These calculated values have been blurred a little, so none is exact.

The table lists the approximate HSE06 hybrid DFT binding energy of the complex for neutral pair from neutral constituents (energy cost of separating the pair) for substitutional Bi neighboring substitutional Sb in Si as about -0.1 eV.
According to approximate HSE06 hybrid DFT, the binding energy of the complex for neutral pair from neutral constituents (energy cost of separating the pair) for substitutional Sr on the La site neighboring an Al vacancy defect in rhombohedral LaAlO3 (remark: the host may rearrange around Sr_La–v_Al(0)) equals 1.54 eV.
The binding energy of the complex for neutral pair from neutral constituents (energy cost of separating the pair) for substitutional C on the Si site neighboring a H interstitial defect in beta-Si3N4, according to approximate HSE06 hybrid DFT, is 2.0 eV.
The approximate HSE06 hybrid DFT value of the binding energy of the complex for neutral pair from neutral constituents (energy cost of separating the pair) for substitutional Cl on the O site neighboring substitutional F on the O site in ZnO is -0.3 eV.
For reference, the approximate HSE06 hybrid DFT binding energy of the complex for neutral pair from neutral constituents (energy cost of separating the pair) for substitutional O neighboring the vacancy in C (Fd-3m) is about 5.12 eV.
Estimated binding energy of the complex for neutral pair from neutral constituents (energy cost of separating the pair) for Ga on Al's site next to Zn on Al's site in alpha-Al2O3 (R-3c) (approximate HSE06 hybrid DFT): about -0.3 eV.
Using approximate HSE06 hybrid DFT, we find that the binding energy of the complex for neutral pair from neutral constituents (energy cost of separating the pair) for substitutional As neighboring the vacancy in Si is about 1.73 eV.
At the approximate HSE06 hybrid DFT level, the binding energy of the complex for neutral pair from neutral constituents (energy cost of separating the pair) for P on C's site next to a vacancy of Si in 4H-SiC (P63mc) (remark: P_C–v_Si(0) can rearrange into a lower defect; P_C–v_Si can rearrange into a lower defect; v_Si can rearrange into a lower defect) is 4.5 eV.
Evaluating the binding energy of the complex for neutral pair from neutral constituents (energy cost of separating the pair) for substitutional Cl on the Se site neighboring substitutional N on the Se site in ZnSe with approximate HSE06 hybrid DFT gives 3.13 eV.
For substitutional Hf on the Zr site neighboring a F interstitial defect in baddeleyite (ZrO2) (remark: Hf_Zr–F_i can rearrange into a lower defect; the host may rearrange around F_i(0); F_i can rearrange into a lower defect), we find the approximate HSE06 hybrid DFT binding energy of the complex for neutral pair from neutral constituents (energy cost of separating the pair) to be about -0.01 eV.
The approximate HSE06 hybrid DFT result for the binding energy of the complex for neutral pair from neutral constituents (energy cost of separating the pair) of substitutional Ga on the In site neighboring substitutional W on the In site in c-In2O3 is 0.29 eV.
For substitutional Li on the Zn site neighboring a Se vacancy defect in ZnSe, the approximate HSE06 hybrid DFT binding energy of the complex for neutral pair from neutral constituents (energy cost of separating the pair) is 1.7 eV.
Using approximate HSE06 hybrid DFT, we find that the binding energy of the complex for neutral pair from neutral constituents (energy cost of separating the pair) for substitutional B on the Ga site neighboring substitutional Cu on the Ga site in GaAs is 0.3 eV.
If you need the binding energy of the complex for neutral pair from neutral constituents (energy cost of separating the pair) for substitutional Y on the Hf site neighboring a H interstitial defect in ferroelectric orthorhombic HfO2, approximate HSE06 hybrid DFT gives about 5.2 eV.
The binding energy of the complex for neutral pair from neutral constituents (energy cost of separating the pair) that approximate HSE06 hybrid DFT assigns to substitutional Al neighboring a F interstitial defect in Si is about 2.35 eV.
Within approximate HSE06 hybrid DFT, the binding energy of the complex for neutral pair from neutral constituents (energy cost of separating the pair) for substitutional B on the C site neighboring a C vacancy defect in 4H-SiC comes to about 1.47 eV.
